Surrogate-model predictions

Calculations on interstitial Fe next to interstitial N in α-quartz GeO2 (space group P3121) with ML-DFT-HSE06 yield a binding energy of the complex for Fe(i)^{×} + N(i)′ ⇌ (Fe(i)–N(i))′ (positive = bound) of 1.72 eV.
Calculations on a complex of S-site C and W-site Cu (CS–CuW) in 2H-tungsten(IV) sulfide (space group P6_3/mmc) with ML-estimated DFT-HSE06 yield a binding energy of the complex for C(S)^{×} + Cu(W)^{×} ⇌ (C(S)–Cu(W))^{×} (positive = bound) of 0.79 eV.
Calculations on a complex of Hf-site Ta and a Mn interstitial (Ta(Hf)–Mn(i)) in HfZrO4 (hafnium zirconate) (space group Pc) (an ordered alloy) with estimated DFT-HSE06 yield a binding energy of the complex for Ta(Hf)′′′ + Mn(i)′ ⇌ (Ta(Hf)–Mn(i))′′′′ (positive = bound) of 0.58 eV.
With ML-DFT-HSE06, we obtain for a complex of Ga-site Ge and a F interstitial (Ge(Ga)–F(i)) in beta-gallium sesquioxide a binding energy of the complex for Ge(Ga)^{•} + F(i)′ ⇌ (Ge(Ga)–F(i))^{×} (positive = bound) of 0.49 eV.